Cr₃Ga–SiGe(110) interface; ML-r2SCAN meta-GGA; interfacial energy per unit area (γ_int): 1.3 J m-2
SiAlBOxNy glass (Si:Al:B = 43:37:20, O:N = 87:13); ML-r2SCAN with HSE06's shift (remark: a learned potential made the glass; this method failed a lab check); estimated Tauc gap: 6.0 eV
Cu₃Gd₃Sb₄ (I-43d), calculated at 300 K; ML-r2SCAN meta-GGA; phonon thermal conductivity of the isotopically pure crystal: 2.5 W/m·K
1L SnO supported on Ir(110); ML-r2SCAN+rVV10; work of separation without relaxation: 3.0 J m-2
amorphous Al39B28Cu24Si9 oxide; ML-r2SCAN+rVV10 (remark: a learned potential made the glass); mass per unit volume: 3.1 g/cm³
Ag₈Ta₂MgO₁₀ (P4₁22); ML-evGW0; estimated band gap: 2.1 eV
Mo₂ZnTa₂CaSr₂ (Cmmm), Mo and Ta on each other's sites, charge: 0; ML-r2SCAN meta-GGA; E_f (close antisite pair): 0.1 eV
SnAg₂Pd₆ (C2/m); ML-r2SCAN meta-GGA; plasma frequency: 4.6 eV
Nb₆Si₅ (Ibam), Si vacancy (Va_{Si}) diffusion, path: the easiest; ML-r2SCAN on a learned potential's paths; migration barrier: 1.4 eV
NaCa2IO6 (P21/c), at 300 K; ML-r2SCAN meta-GGA; phonon thermal conductivity of the isotopically pure crystal: 2.8 W/m·K
AgNbO₃/SrₓCa₁₋ₓTiO₃ (x = 0.5) heterojunction, pseudomorphic on NdScO₃(001); an ML model of a dielectric-dependent hybrid with spin–orbit coupling (remark: this method failed a lab check); valence-band offset (AgNbO₃ minus Sr₀.₅Ca₀.₅TiO₃): 0.6 eV
ordered KBr₀.₈Cl₀.₂ (Immm); ML-r2SCAN+rVV10; effective mass of a hole (m*_h): 2.6 m0
1L PtSe₂ supported on Ni(100); ML-r2SCAN+rVV10; work of separation without relaxation: 1.8 J m-2
AgAsSe (Pnma); ML-r2SCAN+rVV10; shear modulus μ: 11 GPa
Sr₂Ba₃Si₂N₆ (C2/c); ML-r2SCAN meta-GGA (remark: without LO-TO splitting); top zone-centre optical mode: 843 1/cm
Pnma CaZrO3(001) on F-43m ZnSe(110); ML-r2SCAN+rVV10 with HSE06 band edges; valence-band offset (CaZrO₃ minus ZnSe): -2.3 eV
Ni₁₂Y₂Sb₇(21-31) slab (P-6); ML-r2SCAN meta-GGA; work function φ: 4.3 eV
BiBa₃O₅ (P42₁2); ML-r2SCAN meta-GGA; enthalpy of formation: -2.4 eV per atom
Eu₂Sr₂I₃Br₃O (P6₃mc), migration of the Eu interstitial, ion charge: 2, path: the easiest; ML-r2SCAN+rVV10 on a learned potential's paths; migration barrier: 1.8 eV
Sc3Ti2S7 (P-42m), (101) surface; ML-r2SCAN meta-GGA; surface formation energy: 0.6 J m-2
TiBa₄P₄(110) slab (P4₂/nmc); ML-r2SCAN meta-GGA; surface formation energy: 0.5 J m-2
Pd₅Hg₂Ag₃La₈Ba₁₂ (P4/mmm); ML-r2SCAN meta-GGA; plasma frequency: 2.1 eV
Zn₅PtRh₄ (P4/mmm); ML-r2SCAN meta-GGA; estimated band gap: 0.0 eV
CaGe–GaN(000-1) interface; ML-r2SCAN with HSE06 band edges (remark: this method failed a lab check); φ_Bn: 1.2 eV
V₂RbAsC₂O₁₂ (P2₁); ML-r2SCAN meta-GGA; effective mass of a hole (m*_h): 16 m0
Hf5ScAg2Sb9P2 (P-3m1); ML-r2SCAN meta-GGA; estimated band gap: 0.0 eV
Li2Ga2Te3Se (C2); ML-r2SCAN+rVV10; shear modulus μ: 15 GPa
Pd₂Sn₂Si (C2/c); ML-r2SCAN meta-GGA; plasma frequency: 4.5 eV
Ge₀.₄₉As₀.₁₉Se₀.₃₂ glass; ML-r2SCAN+rVV10 (remark: a learned potential made the glass); mass per unit volume: 4.9 g/cm³
Al₁₄ZnGe (Amm2); ML-r2SCAN meta-GGA; plasma frequency: 9.2 eV
amorphous As34Te50Si16; ML-r2SCAN with HSE06's shift (remark: a learned potential made the glass; this method failed a lab check); estimated Tauc gap: 0.9 eV
Nb2AlC on AlGaN2(0001); ML-r2SCAN with HSE06 band edges (remark: this method failed a lab check); φ_Bn: 1.6 eV